These calculated values have been blurred a little, so none is exact

rhombohedral LaAlO3 (space group R-3c), Mg occupying one Al site in the first coordination shell of N occupying one O site
functional: approximate HSE06
remark: Mg_Al–N_O(+1) has rearranged away from the named sites; the host may rearrange around Mg_Al–N_O(+1)
transition level below conduction band (+1/-1): 3.78 eV

α-quartz SiO2 (space group P3221), Cu interstitial
functional: approximate HSE06
remark: the host may rearrange around Cu_i(-1)
+1/-1 level below the conduction band minimum: 1.61 eV

wurtzite GaN (space group P63mc), silicon at a gallium site beside fluorine at a nitrogen site
functional: approximate HSE06
energy of the +3/+1 transition below the conduction band bottom: 0.75 eV

baddeleyite-type HfO2, La in place of one Hf atom
functional: approximate HSE06
ε(0/-1) measured down from the conduction band edge: 5.04 eV

4H-SiC, fluorine atom at an interstitial site beside fluorine at a carbon site
functional: approximate HSE06
transition level below conduction band (+1/0): 0.49 eV

beta-Ga2O3, Mg-on-Ga substitution and substitutional Ge on the Ga site on neighbouring sites
functional: approximate HSE06
transition level below conduction band (+1/0): 3.61 eV

monoclinic ZrO2 (space group P21/c), 1NN complex of the H interstitial with substitutional Ta on the Zr site
functional: approximate HSE06
transition level below conduction band (0/-1): -0.19 eV

wurtzite AlN, O at a site normally held by N adjacent to one Ti atom in place of a host Al atom
functional: approximate HSE06
transition level below conduction band (0/-1): 0.69 eV

HfSiO4 (space group I41/amd), Si in place of one Hf atom paired with Y on the Hf site
functional: approximate HSE06
E_C − ε(-1/-2): 1.63 eV

Hf0.5Zr0.5O2 in hafnia's polar orthorhombic form, with Hf and Zr in alternate (001) planes, La replacing a Zr atom
functional: approximate HSE06
transition level below conduction band (0/-1): 5.36 eV

alpha-quartz GeO2, F_O-P_Ge pair
functional: approximate HSE06
remark: F_O–P_Ge(0) has rearranged away from the named sites
transition level below conduction band (+2/0): 1.56 eV

rutile SnO2, Nb on Sn's site next to a vacancy of O
functional: approximate HSE06
remark: at or just beyond a band edge in HSE06
ε(+1/0) measured down from the conduction band edge: -0.89 eV